# Surrogate-model predictions for known or invented materials (not first-principles results)

CuPSe2 in P2_1/c was studied in ML-r2SCAN+rVV10, where its r2SCAN-BTE orientationally averaged lattice thermal conductivity at 300 K in the isotopically pure limit equals 2.4 W/(m·K).
Sr2Y3Ti2CoO12 in C2/m (at 300 K) was studied in ML-r2SCAN+U, where its monoisotopic lattice thermal conductivity equals 4 W/(m·K).
Within ML-r2SCAN+rVV10, HgSnSe2 in R3m (temperature: 300) is found to have a r2SCAN-BTE orientationally averaged lattice thermal conductivity at 300 K in the isotopically pure limit of 0.6 W/(m·K).
ZnBeTe2 in I-42d (temperature: 300) was studied in ML-r2SCAN+rVV10, where its r2SCAN-BTE orientationally averaged lattice thermal conductivity at 300 K in the isotopically pure limit equals 19 W/(m·K).